Estimates, from a fitted model

# ML-estimated average volume per atom [Å³ per atom]; ML-estimated bulk modulus B [gigapascals]
CoH$_{8}$O$_{4}$F$_{2}$: 8.28, 35.1
Tb$_{3}$Sb$_{4}$Ni$_{7}$: 16.94, 115
MnCuC$_{3}$N$_{3}$: 15.82, 31.0
GdNa$_{3}$F$_{6}$: 13.92, 49.0
TbGeSc$_{0.7}$Ti$_{0.3}$: 22.3, 79
Li$_{2}$CeAs$_{2}$O$_{8}$: 13.21, 62
TiAsSe: 17.97, 98
SrHBiO$_{2}$: 17.26, 45.3
ScRhGe$_{0.95}$Sn$_{0.05}$: 16.59, 148
Mg$_{3}$AuH$_{3}$O$_{3}$F$_{3}$: 10.27, 70
Sc$_{2}$Pt$_{3}$Te$_{2}$: 20.3, 107
monoclinic AsIO$_{2}$F$_{8}$ [P2$_{1}$/c]: 14.92, 13.0
V$_{9}$Co$_{2}$S$_{6}$: 13.83, 128
Ta$_{0.17}$W$_{0.83}$: 16.10, 289
YH5Te2O8: 11.83, 33.4
CaFeAs: 19.40, 65
KAsBiO5: 15.92, 46.2
AsPt: 17.02, 154
Fe1.96Ru0.04MnC: 9.90, 191
HfAs$_{2}$: 18.55, 129
KSi3Sn3 [Pmmn]: 26.0, 51
Sb$_{2}$Re$_{3}$O$_{11}$: 13.15, 101
Zn$_{10}$CoSi$_{8}$Rh$_{18}$: 13.10, 205
Eu$_{6}$Sc$_{3}$V$_{5}$Zn$_{2}$O$_{25}$: 11.91, 165
YAu4Cd2: 19.36, 107
Co$_{4}$As: 11.89, 160
SbSeO$_{2}$F$_{5}$: 15.36, 17.2
Na2Cd0.99Hg0.01Ge2S6: 24.0, 26.6
Cs2CaAs4O12: 17.17, 46.0
Ca$_{2}$CoBrS$_{3}$: 22.9, 42.3
Pt$_{17}$Ge$_{12}$: 15.91, 186
C6H5NF3Se: 11.31, 11.1